| Crystal | Space group | Theory | Plasma frequency [eV] |
|---|---|---|---|
| Zn6CoP2 | P-62m | ML-DFT (r2SCAN) | 3.6 |
| MgInGa6 | I4/m | ML-DFT (r2SCAN) | 8.1 |
| BaAl10GaSi8Au2 | P-4m2 | ML-DFT (r2SCAN) | 3.4 |
| ZrFeSn | P-62m | ML-DFT (r2SCAN) | 1.8 |
| NdRu3Si2 | P6/mmm | ML-DFT (r2SCAN) | 4.8 |
| Ba2PdP3 | P21/c | ML-r2SCAN+rVV10 | 1.8 |
| BePtZn2 | P-421m | ML-DFT (r2SCAN) | 5.2 |
| YMnB2 | Pnma | ML-DFT (r2SCAN) | 1.7 |